melt-quenched amorphous chromium-zirconium-boron (66 at.% Cr, 13 at.% Zr and 21 at.% B) | ML-r²SCAN (remark: a learned potential made the glass) | formation energy per atom 0.2 eV/atom
AgCdYSe3 (space group Cm, No. 8) | ML-r2SCAN+rVV10 (remark: without LO-TO splitting) | ω_max(Γ) 212 cm⁻¹
Fd-3m Mg2GeO4(111) on F-43m InP(110) | ML-r2SCAN+rVV10 with HSE06 band edges | VBO (Mg2GeO4 relative to InP) -2.8 eV
Fm-3m MgO(100) on Fm-3m Cu(110), fit 2 | ML-r2SCAN+rVV10 (remark: this method failed a lab check) | separation work 1.0 J/m2
B8Se (space group Cm, No. 8), temp. 300 K | ML-r²SCAN | isotopically pure lattice thermal conductivity 85 W m⁻¹ K⁻¹
amorphous Hf53In38Zn9 oxide | ML-r2SCAN+rVV10 (remark: a learned potential made the glass) | formation energy per atom -2.9 eV/atom
Ba4Th3O10 (space group Pbca, No. 61) | ML-HSE | ε_inf 3.7
KY2Zr6IO18 (space group P1, No. 1) | ML-HSE | predicted band-gap energy 3.8 eV
Cs3Ce2ZrCuTe8 (space group Cmcm, No. 63) | ML-r²SCAN | incompressibility 22 GPa
Ge3AlCNCl2 (space group Pnma, No. 62) | ML-HSE | ε_inf 5.6
glassy hafnium-sulfur (42 at.% Hf and 58 at.% S) | ML-r2SCAN+rVV10 (remark: a learned potential made the glass) | modulus of elasticity 93 GPa
Sr4PbSe6 (space group I4_1/amd, No. 141), (1 1 8) surface plane, from the bulk band edges | ML-HSE | E_vac − E_VBM 5.0 eV
junction between InAs and In0.5Ga0.5As0.4375Sb0.5625, coherently strained to (001)-oriented GaSb | ML-HSE06 with spin–orbit coupling (remark: this method failed a lab check) | CBO (In0.5Ga0.5As0.4375Sb0.5625 relative to InAs) 0.4 eV
CaCrCuSb2 (space group I-4m2, No. 119) | ML-r²SCAN | shear elastic modulus 14 GPa
GaSi2Os3Ru6 (space group P6_3/mmc, No. 194) | ML-r2SCAN, quasi-harmonic to first order | average linear CTE at 300 K (r2SCAN) 7 ppm/°C
Y8InS4 (space group I4/m, No. 87) | ML-r²SCAN | room-temperature resistivity 71 μΩ cm